These calculated values have been blurred a little, so none is exact.

Using approximate r2SCAN+rVV10 with HSE06 band edges, we find that the Schottky barrier Φn for TiAl(101) on Mg-ended KMgF3(001) (cubic perovskite structure) is 4.1 eV.
Question: For Ca on Hf's site next to a vacancy of O in monoclinic HfO2 (P21/c), what is the minimum energy found with respect to the nearest pair for charge 0 and defect–defect distance 4.77 Å in approximate DFT-r2SCAN? Answer: 0.91 eV.
In the case of a carbon–hafnium defect pair (C_Al–Hf_Al) in alpha-alumina (R3̄c) (remark: C_Al–Hf_Al(0) has rearranged away from the named sites), the pairing energy for neutral pair from neutral constituents (positive = bound) from approximate DFT-HSE06 is about 3.84 eV.
Approximate DFT-HSE06 | a tin–vacancy defect pair (Sn_In–V_In) in CuAu-I ordered In₀.₅Ga₀.₅As (P4̄m2, compositionally ordered alloy) (remark: Sn_In–v_In can rearrange into a lower defect; v_In can rearrange into a lower defect) | pairing energy for neutral pair from neutral constituents (positive = bound) | 0.39 eV
Using approximate DFT-HSE06, we find that the pairing energy for C_N (q = +3) + Zn_Ga (q = 0) + h⁺ -> (C_N-Zn_Ga) (q = +4) (positive = bound) for a carbon–zinc defect pair (C_N–Zn_Ga) in wurtzite gallium nitride (remark: the host may rearrange around C_N(+3)) is about 4.02 eV.
The table lists the approximate DFT-r2SCAN ΔEm ([0 0 1] direction) for In migration by the interstitial mechanism in ZrSiO4 (I41/amd, zircon-type, charge +1) as about 0.03 eV.
For the pairing energy for neutral pair from neutral constituents (positive = bound) for a carbon–lanthanum defect pair (C_O–La_Zr) in ordered Hf₀.₅Zr₀.₅O₂ (Pc, compositionally ordered alloy), the approximate DFT-HSE06 value is 2.60 eV.
Turning to the 2D heterostructure Mo₀.₂₅W₀.₇₅Se₂/MoS₂, the approximate r2SCAN+rVV10 with HSE06 band edges Ec(Mo₀.₂₅W₀.₇₅Se₂) - Ec(MoS₂) amounts to about 0.74 eV.
The entry for a ZnSe (110) [F4̄3m]/SnO₂ (100) [P4₂/mnm] junction records the approximate r2SCAN+rVV10 with HSE06 band edges Ec(ZnSe) - Ec(SnO₂) as 2.4 eV.
The predicted ideal work of separation for a ZrGe₂ (010) [Cmcm]/SrTa₂O₆ (001) [Pnma] stack (remark: this method failed a lab check: work of separation), using approximate r2SCAN+rVV10, is about 2.15 J/m^2.
Next is the P impurity occupying Si site 1 in layer 3 of an amorphous Ti₀.₅₀(Si,Ge)0.50 contact to Si₀.₅Ge₀.₅ (1 Ge and 3 Si neighbors, wide sample 10), where approximate HSE06 (Ansatz, unrelaxed) puts the electron Schottky barrier shift ΔφBn at -0.41 eV.
In approximate DFT-HSE06, the E_seg (relative to bulk In₀.₅Ga₀.₅As) associated with Cl as an interstitial at the interface of In0.5Ga0.5As on InP(001) (1.43×10¹⁴ per cm²) (remark: a nearly equal site gives another shift) is about 0.2 eV.
For a niobium–strontium defect pair (Nb_Zr–Sr_Zr) in monoclinic zirconia (P2₁/c), the metastable acceptor ionization energy (0/−) at the approximate DFT-HSE06 level of theory is 0.95 eV.
Within the approximate DFT-r2SCAN approximation, the transition level ε(2+/0) measured from the VBM for fluorine substituting for carbon paired with vanadium substituting for silicon in 4H-silicon carbide takes the value about 1.08 eV.
